Predictions of a model fitted to DFT for possibly hypothetical materials:

Task: estimate the ML-r2SCAN meta-GGA result for Bi4Li2P3N3O10 (P2_1, no. 4).
Answer: electronic permittivity by r2SCAN 4.4

Task: estimate the ML-r2SCAN+rVV10 result for amorphous zinc indium gallium silicon oxide (Zn0.56In0.29Ga0.08Si0.07O1.255) (remark: a learned potential made the glass).
Answer: Young's modulus 97 GPa

Task: estimate the ML-r2SCAN meta-GGA result for Ga2FeGe (Cmc2_1, no. 36).
Answer: predicted band gap 0.0 eV

Task: estimate the ML-r2SCAN+rVV10 with HSE06 band edges result for fcc Rh (100) on top of tetragonal AgGaSe2 (103), coincidence cell 2 (remark: this method failed a lab check).
Answer: electron barrier 0.5 eV